Values estimated by a neural network for possibly hypothetical materials (not simulated directly).

Q: What does ML-HSE06 give for Sb on Sn's site in Cu2CdSnS4 (P21) (remark: further charges may be stable)?
A: The (0/-1) level relative to the valence band maximum is 1.1 eV.

Q: What does ML-r²SCAN with HSE06 band edges give for cobalt substituting for selenium (CoSe) in triclinic Tc2Se3S (P-1) (remark: further charges may be stable)?
A: The (0/-1) level relative to the valence band maximum is 0.7 eV.

Q: What does ML-DD-RSH-CAM give for germanium substituting for selenium (GeSe) in hexagonal gallium selenide GaSe (P63/mmc) (remark: further charges may be stable)?
A: The (0/-1) level relative to the valence band maximum is 0.9 eV.

Q: What does ML-r²SCAN with HSE06 band edges give for Mn on Zr's site in Ca3ZrTi2O9 (Pmm2) (remark: further charges may be stable)?
A: The (0/-1) level relative to the valence band maximum is 2.5 eV.

Q: What does ML-r²SCAN with HSE06 band edges give for oxygen substituting for bromine (OBr) in orthorhombic Cu3As4S3Br3 (Pnma) (remark: further charges may be stable)?
A: The (0/-1) level relative to the valence band maximum is 1.0 eV.

Q: What does ML-DD-RSH-CAM give for carbon substituting for arsenic (CAs) in trigonal strontium magnesium copper arsenide Sr3Mg2Cu2As4 (P-3m1) (remark: further charges may be stable)?
A: The (0/-1) level relative to the valence band maximum is 0.0 eV.

Task: estimate the ML-HSE06 result for Mg on Al's site in CaAlO(BO3) (Ccc2) (remark: further charges may be stable).
Answer: (0/-1) level relative to the valence band maximum 1.4 eV

Q: What does ML-HSE06 give for magnesium substituting for indium (MgIn) in cubic indium aluminum arsenide In7AlAs8 (F-43m) (remark: further charges may be stable)?
A: The (0/-1) level relative to the valence band maximum is 0.0 eV.

Task: estimate the ML-r²SCAN+rVV10 with HSE06 band edges result for fluorine substituting for selenium (FSe) in monoclinic Ag2In2Te3Se (C2) (remark: further charges may be stable).
Answer: (0/-1) level relative to the valence band maximum 0.8 eV

Q: What does ML-r²SCAN with HSE06 band edges give for Se on As's site in Be2Ge2As3P (C2) (remark: further charges may be stable)?
A: The (0/-1) level relative to the valence band maximum is 1.4 eV.

Task: estimate the ML-HSE06 result for phosphorus substituting for tellurium (PTe) in orthorhombic tin telluride SnTe (Pnma) (remark: further charges may be stable).
Answer: (0/-1) level relative to the valence band maximum 0.0 eV

Q: What does ML-r²SCAN with HSE06 band edges give for Mn on Mg's site in Mg5Se4S (Immm) (remark: further charges may be stable)?
A: The (0/-1) level relative to the valence band maximum is 2.9 eV.

Q: What does ML-HSE06 give for zinc substituting for germanium (ZnGe) in monoclinic GeS2 (P21/c) (remark: further charges may be stable)?
A: The (0/-1) level relative to the valence band maximum is 1.3 eV.

Task: estimate the ML-r²SCAN+rVV10 with HSE06 band edges result for Rh on Zn's site in Zn2SSe (P-4m2) (remark: further charges may be stable).
Answer: (0/-1) level relative to the valence band maximum 2.0 eV

Q: What does ML-r²SCAN with HSE06 band edges give for vanadium substituting for lithium in monoclinic lithium niobium oxide LiNbO3 (P21/c) (remark: further charges may be stable)?
A: The (0/-1) level relative to the valence band maximum is 4.4 eV.

Q: What does ML-r²SCAN with HSE06 band edges give for lanthanum substituting for gallium (LaGa) in orthorhombic Ga2GeO5 (Cmcm) (remark: further charges may be stable)?
A: The (0/-1) level relative to the valence band maximum is 4.8 eV.